# Properties predicted by machine learning for materials that may not exist (not calculations)

Task: estimate the ML-r2SCAN with HSE06 band edges result for ScRh in contact with c-BN(001) (remark: this method failed a lab check).
Answer: Schottky barrier height for electrons 3.3 eV

Task: estimate the ML-r2SCAN with HSE06 band edges result for WP2 in contact with AlN(0001) (remark: this method failed a lab check).
Answer: Schottky barrier height for electrons 2.3 eV

Q: What does ML-r2SCAN with HSE06 band edges give for YH2 in contact with ZnS(001) (remark: this method failed a lab check)?
A: The Schottky barrier height for electrons is 0.7 eV.

Task: estimate the ML-r2SCAN with HSE06 band edges result for Ti3Pt5 in contact with AlGaN2(0001) (remark: this method failed a lab check).
Answer: Schottky barrier height for electrons 1.5 eV

Task: estimate the ML-r2SCAN with HSE06 band edges result for W5Si3 in contact with GaAs(001) (remark: this method failed a lab check).
Answer: Schottky barrier height for electrons 0.7 eV

Q: What does ML-r2SCAN with HSE06 band edges give for Zr5Si3 in contact with Ga2AsP(001) (remark: this method failed a lab check)?
A: The Schottky barrier height for electrons is 1.0 eV.

Task: estimate the ML-r2SCAN with HSE06 band edges result for V2AlC in contact with Ge(110) (remark: this method failed a lab check).
Answer: Schottky barrier height for electrons 0.4 eV

Task: estimate the ML-r2SCAN with HSE06 band edges result for V3Pt in contact with CdTe(001) (remark: this method failed a lab check).
Answer: Schottky barrier height for electrons 0.6 eV

Q: What does ML-r2SCAN with HSE06 band edges give for RuSb in contact with Si(001), with La segregation (remark: this method failed a lab check)?
A: The Schottky barrier height for electrons is 0.4 eV.

Task: estimate the ML-r2SCAN with HSE06 band edges result for PdSn3 on β-Ga2O3(-201) (remark: this method failed a lab check).
Answer: Schottky barrier height for electrons 0.7 eV

Q: What does ML-r2SCAN with HSE06 band edges give for Sr on GaN(10-10) (remark: this method failed a lab check)?
A: The Schottky barrier height for electrons is 1.0 eV.

Task: estimate the ML-r2SCAN with HSE06 band edges result for La3Sn7 in contact with AlGaN2(0001) (remark: this method failed a lab check).
Answer: Schottky barrier height for electrons 1.5 eV

Q: What does ML-r2SCAN with HSE06 band edges give for Ti3Au in contact with GaN(0001) (remark: this method failed a lab check)?
A: The Schottky barrier height for electrons is 0.5 eV.

Q: What does ML-r2SCAN with HSE06 band edges give for OsO2 in contact with AlN(0001) (remark: this method failed a lab check)?
A: The Schottky barrier height for electrons is 3.8 eV.

Q: What does ML-r2SCAN with HSE06 band edges give for Sc2Pt on Ge(110) (remark: this method failed a lab check)?
A: The Schottky barrier height for electrons is 0.4 eV.

Task: estimate the ML-r2SCAN with HSE06 band edges result for ZrNi in contact with ZnTe(001) (remark: this method failed a lab check).
Answer: Schottky barrier height for electrons 1.1 eV